Surrogate-model predictions

Fm-3m Pd(111) on Cmc21 MoP2(010) was studied in ML-predicted r2SCAN+rVV10, where its work of separation equals 3.09 J/m^2.

Nb (110) in contact with β-gallia-structured Ga₂O₃ (100) was studied in ML-predicted r2SCAN+rVV10 (remark: this method failed a lab check: a work of adhesion's change between two substrates), where its work of separation equals 1.66 J/m^2.

Within ML-predicted r2SCAN+rVV10, C2/c LiTa3O8(110) on P-31m CdAs2O6(10-10) is found to have a work of separation of 0.83 J/m^2.

P3121 Te(10-10) on Fm-3m HfO2(111) was studied in ML-predicted r2SCAN+rVV10, where its work of separation equals 0.32 J/m^2.

Within ML-predicted r2SCAN+rVV10, TiB (001) [Pnma] covered by Na (110) [Im-3m] is found to have a work of separation of 1.21 J/m^2.

YPt₂ (100) [Fd-3m] covered by Ni₃Se₂ (01-12) [R32] was studied in ML-predicted r2SCAN+rVV10, where its work of separation equals 2.48 J/m^2.

Within ML-predicted r2SCAN+rVV10, CdS (111)A [F-43m] covered by FePd (101) [P4/mmm] (remark: this method failed a lab check: work of separation) is found to have a work of separation of 1.51 J/m^2.

Within ML-predicted r2SCAN+rVV10, MgCl₂ (0001) [P-3m1] covered by MgAg (111) [Pm-3m] (remark: this method failed a lab check: work of separation) is found to have a work of separation of 0.21 J/m^2.